Estimated by a model fitted to DFT

P63/mmc Tc(10-11) on Fm-3m Au(111)
functional: estimated r²SCAN+rVV10
work of separation: 3.5 J m⁻²

film of tetragonal IrO₂(100) on tetragonal BaAu₂O₄(112)
functional: estimated r²SCAN+rVV10
remark: this method failed a lab check: work of separation
work of separation: 1.9 J m⁻²